Estimates from a network trained on simulations for known or invented materials

compound; method; electron Schottky barrier [eV]
Ni(111) on top of YOF(0001) (rhombohedral oxyfluoride structure); ML-r²SCAN+rVV10 with HSE06 band edges; 3.14
Ga(010) on BaO-ended BaTiO3(001) (cubic perovskite structure); ML-r²SCAN+rVV10 with HSE06 band edges; 1.30
TiAl(101) on top of Ga2O3(010) (β-gallia structure); ML-r²SCAN+rVV10 with HSE06 band edges; 0.39
Ag(001) on top of NaF(110) (rock salt structure); ML-r²SCAN+rVV10 with HSE06 band edges; 3.65
Cu(001) on top of Y2Si2O7(111) (thortveitite structure); ML-r²SCAN+rVV10 with HSE06 band edges; 2.36
Sb(0001) on top of Sc2O3(110) (bixbyite structure); ML-r²SCAN+rVV10 with HSE06 band edges; 3.18
Rh(001) on top of TeO2(100) (paratellurite structure); ML-r²SCAN+rVV10 with HSE06 band edges; 2.22
CuZn(110) on C(110) (diamond structure); ML-r²SCAN+rVV10 with HSE06 band edges; 4.18
Al(111) on Si2N2O(010) (sinoite structure); ML-r²SCAN+rVV10 with HSE06 band edges; 3.78
CuPd(110) on top of BeO(10−10) (wurtzite structure); ML-r²SCAN+rVV10 with HSE06 band edges; 5.64
Ga(010) on top of InTaO4(−111) (wolframite structure); ML-r²SCAN+rVV10 with HSE06 band edges; 1.71
Ag(111) on top of GeO2(100) (rutile structure); ML-r²SCAN+rVV10 with HSE06 band edges; -0.31
Ce(111) on top of SrF2(111) (fluorite structure); ML-r²SCAN+rVV10 with HSE06 band edges; 1.88
Pd(001) on top of BaO-terminated BaTiO3(001) (cubic perovskite structure); ML-r²SCAN+rVV10 with HSE06 band edges; 1.83
Re(0001) on ZnO(11−20) (wurtzite structure); ML-r²SCAN+rVV10 with HSE06 band edges; -0.01
Ir(111) on NaF(110) (rock salt structure); ML-r²SCAN+rVV10 with HSE06 band edges; 4.27
CuAu(101) on TiO2-ended SrTiO3(001) (cubic perovskite structure); ML-r²SCAN+rVV10 with HSE06 band edges; 0.42
Os(0001) on top of LaAlO3(11−20) (rhombohedral perovskite structure); ML-r²SCAN+rVV10 with HSE06 band edges; 1.89
TiAl(101) on top of NaCl(001) (rock salt structure); ML-r²SCAN+rVV10 with HSE06 band edges; 2.16
Sn(100) on top of WO3(010) (monoclinic tungsten trioxide structure); ML-r²SCAN+rVV10 with HSE06 band edges; 0.01
Bi(0001) on top of GaPO4(01−12) (berlinite structure); ML-r²SCAN+rVV10 with HSE06 band edges; 2.19
Ag(111) on top of Ta3N5(110) (pseudobrookite structure); ML-r²SCAN+rVV10 with HSE06 band edges; 0.31
Co(0001) on top of BaF2(110) (fluorite structure); ML-r²SCAN+rVV10 with HSE06 band edges; 3.56
Ni(111) on top of CaWO4(112) (scheelite structure); ML-r²SCAN+rVV10 with HSE06 band edges; 1.42